The numbers that follow are not calculations or measurements: all are machine-learned estimates of what the specified method would give. Some random noise has been added.

Surrogate r2SCAN meta-GGA dopant segregation energy (positive if the dopant prefers the semiconductor interior to every interface site) for a substitutional bismuth atom at the buried interface of HfGe$_2$-covered Ge(001) (remark: an idealized interface): -1.3 eV.
The table lists the surrogate r²SCAN+rVV10 interfacial work of separation for an overlayer of Au(111) on RhSi(001) (FeSi type) with carbon at 11.9 atoms per nm² at the buried interface (remark: this method has passed no lab check, and failed one on pairs that react) as 0.6 J m⁻².
Based on surrogate r2SCAN meta-GGA, the bulk-to-interface segregation energy for a single palladium interstitial at the interface between Cu and Si(110) (remark: an idealized interface) is estimated at about -1.4 eV.
According to surrogate r2SCAN meta-GGA, the segregation energy for the Ge_Si substitutional defect where Ta$_2$Ni meets Si(111) (remark: an idealized interface) equals about 0.0 eV.
The surrogate HSE06 hybrid DFT number for the pair binding strength (energy by which the neutral pair lies below its separate neutral constituents) of 1L MoS$_2$ with lithium occupying one Mo site sitting right next to an added tungsten atom on top of the layer is 6.2 eV.
The predicted segregation energy (dopant energy at the best interface site minus that inside the semiconductor) for the nickel interstitial at the HfGe/SiGe(001) interface (remark: an idealized interface), using surrogate r2SCAN meta-GGA, is -2.0 eV.
The table lists the surrogate HSE06 hybrid DFT interstitial trapping energy for the O_i defect trapped by the dopant-decorated vacancy Sb3V in diamond cubic Si (Fd-3m) (remark: all defects neutral) as about 1.6 eV.
For a Cr dopant on a Zn site neighboring a missing Zn atom (Cr_Zn–V_Zn) in zincblende ZnSe, the binding energy of the complex (neutral defects, positive if bound) at the surrogate HSE06 hybrid DFT level of theory is 2.7 eV.
The predicted dopant segregation energy for the Ti (hcp)/Ge(110) interface with substitutional zinc on the Ge site (remark: an idealized interface), using surrogate r2SCAN meta-GGA, is about -1.53 eV.
Method: surrogate r2SCAN meta-GGA; property: minimum segregation energy (interface minus semiconductor interior, at the most favourable site); structure: the ZrGe$_2$/Si(001) heterointerface hosting an interstitial boron atom (remark: an idealized interface); value: about -2.1 eV.
The complex binding energy (sum of the two neutral formation energies minus that of the neutral pair) obtained with surrogate HSE06 hybrid DFT for an adsorbed molybdenum atom as a nearest neighbour of aluminum at a site normally held by Mo in 1L MoSe$_2$ is about 2.46 eV.
The surrogate r2SCAN meta-GGA functional places the interfacial dopant segregation energy for one nitrogen atom in place of a host Si atom at an interface site in the HfN/Si(111) stack (remark: an idealized interface) at -1.5 eV.
Entry for tin substituting for boron complexed with antimony substituting for nitrogen in hexagonal boron nitride: surrogate HSE06 hybrid DFT binding energy (positive if they attract) (between neutral defects) = about 2.6 eV.
